Estimated by a model fitted to DFT

We ran ML-r²SCAN+rVV10 on P-3m1 Ti2O(10-10) on R3m GeTe(11-20) (remark: this method failed a lab check: work of separation) and found that its work of separation W_sep is 2.83 J m-2.
We ran ML-r²SCAN+rVV10 on Sr3P4(110) on AlP(110) and found that its work of separation W_sep is 0.88 J m-2.